Compound  Space group  Functional  Remark  Result
Al2Ca2O5  Pbca  ML-HSE06 hybrid DFT  -  static dielectric constant 10.6
amorphous Si22.1Ba6.9Zr4Al3.3O63.8  -  ML-r2SCAN+rVV10  a learned potential made the glass  elastic modulus (E) 64 GPa